Neural-network predictions for possibly hypothetical materials (not calculations).

With an ML model of the study of adsorption in HSE06+D4 (starting from r²SCAN's structures), we obtain for the (31-1) facet of TlRa2SbO6 (C2/m) an energy of adsorption of hydrogen from D4-corrected HSE06 of -1.76 eV.
Calculations on Si4O7Te (Cm) with ML-r²SCAN+rVV10 yield an estimated E_gap of 3.93 eV.
Calculations on a dilute Ru impurity in Hf (hafnium metal) (P63/mmc) with ML-DFT-r2SCAN yield a solution enthalpy referenced to the pure solute element of 0.50 eV.
Calculations on Sn3O3N2 (Cm) with ML-DFT-r2SCAN (remark: without LO-TO splitting) yield a highest phonon wavenumber at q = 0 (without LO–TO splitting) of 807 1/cm.
With ML-DFT-PBEsol, we obtain for Sc2Fe2Sn (P4/mbm) a rigidity modulus of 47.2 GPa.
With ML-DFT-r2SCAN, we obtain for YbAl4 (R-3m) (remark: without LO-TO splitting) a highest phonon wavenumber at q = 0 (without LO–TO splitting) of 376 1/cm.
Calculations on AlN(0001) covered by Y with ML-DFT-r2SCAN yield an energy per unit interface area of 0.17 J/m2.
Calculations on the (10-10) surface of CaVGe3 (P63/mmc) with ML-DFT-r2SCAN yield a specific surface energy of 0.98 J/m2.